Machine-learning estimates, not calculations

According to estimated HSE06, the Mo_Sn substitutional defect and N at a site normally held by O on neighbouring sites in rutile SnO2 has a binding energy (positive if they attract) (between neutral defects) of 1.3 eV. At the estimated r2SCAN level, Mo on N moving with a neighbouring V_N in WC-type TaN shows an activation energy for migration of 4.91 eV. According to estimated r2SCAN, Cl on the Ta site paired with a Ta vacancy in Ta [Im-3m] (bcc) has a migration barrier of 1.12 eV. According to ML-HSE06, Cu on Ga's site next to interstitial Ni in zinc-blende GaAs has a binding energy with pair and constituents neutral of 1.25 eV. According to surrogate r2SCAN, I substituting O and migrating via a O vacancy with charge +1 in Ga2O3 (β-phase) has an energy barrier for diffusion (excluding formation) of 3.7 eV. According to ML-estimated HSE06, Br on O's site next to F on O's site in α-quartz SiO2 has a defect-pair binding energy for Br_O(-1) + F_O(-1) → Br_O–F_O(-2) of 0.13 eV. At the estimated r2SCAN level, Mo atom at an interstitial site [+4] in SiC [F-43m] (3C) shows a migration barrier of 2.84 eV. At the ML-predicted HSE06 level, F replacing an O atom paired with a C_i interstitial in ferroelectric orthorhombic HfO2 (remark: shallow levels aren't counted) shows a transition level above valence band (+5/+3) of 2.87 eV. According to estimated HSE06, the 1NN complex of P on the Si sublattice with substitutional Ge on the Si site in diamond cubic Si has an energy gain upon Ge_Si(0) + P_Si(+1) → Ge_Si–P_Si(+1) of -0.01 eV. According to ML-HSE06, the nearest-neighbour pair of C at a site normally held by Ti and Te occupying one O site in rutile TiO2 has a binding energy for C_Ti(0) + Te_O(+4) → C_Ti–Te_O(+4) of 2.17 eV. At the ML-HSE06 level, an Ag_Ca substitution next to Mg on the Ca site in cubic CaF2 shows a binding energy (positive if they attract) (Ag_Ca(-1) + Mg_Ca(-1) → Ag_Ca–Mg_Ca(-2)) of 0.14 eV. According to estimated HSE06, a nearest-neighbor pair of tellurium at a phosphorus site and molybdenum on the gallium site in zinc-blende GaP [F-43m] (remark: shallow levels aren't counted) has a +2/+1 thermodynamic level below the CBM of 1.55 eV.